crystalline MoZn–a-HfO<sub>2</sub> interface, with 7 interfacial O atoms per nm² | ML-r²SCAN (remark: a learned potential made the glass) | work of adhesion W<sub>ad</sub> for rigid separation: 2.7 J m⁻²